Machine-learning estimates, not calculations

## tetragonal GeO2(100)/monoclinic La2SiO5(010)
ML-r2SCAN+rVV10 results
separation work: 0.95 J m-2

## tetragonal PdHg(110)/cubic Mg2Si(111)
ML-r2SCAN+rVV10 results
remark: this method failed a lab check: work of separation
separation work: 1.63 J m-2

## tetragonal V3S(100)/cubic GaN(100)
ML-r2SCAN+rVV10 results
remark: this method failed a lab check: work of separation
separation work: 4.73 J m-2

## tetragonal ZrS(001)/tetragonal Sn(110)
ML-r2SCAN+rVV10 results
separation work: 0.8 J m-2